# Approximate values from a learned model for possibly hypothetical materials (not first-principles results)

With ML-DD-RSH-CAM, we obtain for Mg at the Al position (MgAl) in monoclinic Ga3AlN4 (Cm) (remark: further charges may be stable) a transition level ε(-/0) measured from the VBM of 0.74 eV.
With ML-r2SCAN with HSE06 band edges, we obtain for Mg at the In position (MgIn) in hexagonal CeInO3 (P6_3cm) (remark: further charges may be stable) a transition level ε(-/0) measured from the VBM of 0.69 eV.